Estimated by a model fitted to DFT

formula  method  remark  work of separation [J/m²]
Cu(100) (Fm-3m)/PbClF(001) (P4/nmm) junction  surrogate r2SCAN+rVV10  this method failed a lab check: work of separation  0.57
P63/mmc Ru(0001) on I-42m Ag2BaGeS4(100)  surrogate r2SCAN+rVV10  this method failed a lab check: work of separation  1.8
SrSnO3(001) (Pnma)/CuGaS2(101) (I-42d) junction  surrogate r2SCAN+rVV10  -  1.37
Pd2Si(0001) (P-62m)/Cr2AlC(0001) (P63/mmc) junction  surrogate r2SCAN+rVV10  -  3.98
ScSi(001) (Cmcm)/NdHg(100) (Pm-3m) junction  surrogate r2SCAN+rVV10  -  2.19
Pd3Sn(100) (Pm-3m)/Fe3O4(100) (Fd-3m) junction  surrogate r2SCAN+rVV10  -  2.16
TaN(100) (Fm-3m)/MoSi2(110) (I4/mmm) junction  surrogate r2SCAN+rVV10  -  2.99
Im-3m Na(100) on I41/amd MoB(001)  surrogate r2SCAN+rVV10  -  1.39
Si2CN4(100) (Aea2)/K2SnCl6(100) (Fm-3m) junction  surrogate r2SCAN+rVV10  -  0.41
Pt2Si(112) (I4/mmm)/Sb2S3(100) (Pnma) junction  surrogate r2SCAN+rVV10  this method failed a lab check: work of separation  0.87
FeAl3Si2(100) (Pbcn)/YSi2(101) (I41/amd) junction  surrogate r2SCAN+rVV10  -  1.99
ZnAs(010) (Pbca)/YScO3(001) (Pnma) junction  surrogate r2SCAN+rVV10  -  1.07
P63/mmc AuSn(10-11) on I4/mmm Ba2ZrO4(001)  surrogate r2SCAN+rVV10  this method failed a lab check: work of separation  0.93
NbIr3(100) (Pm-3m)/CuInS2(110) (I-42d) junction  surrogate r2SCAN+rVV10  this method failed a lab check: work of separation  2.58
Cs(110) (Im-3m)/Ti3O(0001) (P-31c) junction  surrogate r2SCAN+rVV10  -  0.92
P63/mmc Ti2AlC(0001) on Pnma Bi2S3(100)  surrogate r2SCAN+rVV10  this method failed a lab check: work of separation  3.12
CuScS2(11-20) (P3m1)/HfO2(111) (Fm-3m) junction  surrogate r2SCAN+rVV10  -  0.98
MoTe2(001) (P21/m)/CuRhO2(10-11) (R-3m) junction  surrogate r2SCAN+rVV10  this method failed a lab check: work of separation  0.56
R-3m PtCoO2(0001) on P-3m1 HfS2(0001)  surrogate r2SCAN+rVV10  this method failed a lab check: work of separation  2.18
Y3Ge5(011) (Fdd2)/NbN(100) (Fm-3m) junction  surrogate r2SCAN+rVV10  -  1.57
Pt(111) (Fm-3m)/YCo5(11-21) (P6/mmm) junction  surrogate r2SCAN+rVV10  -  4.43
SrP(10-10) (P-62m)/Mg2GeO4(110) (Fd-3m) junction  surrogate r2SCAN+rVV10  -  2.45
RuAl(110) coating on HfSi(210)  surrogate r2SCAN+rVV10  this method has passed no lab check, and failed one on pairs that react  3.85
LaZn(111) (Pm-3m)/MgAu(110) (Pm-3m) junction  surrogate r2SCAN+rVV10  -  1.93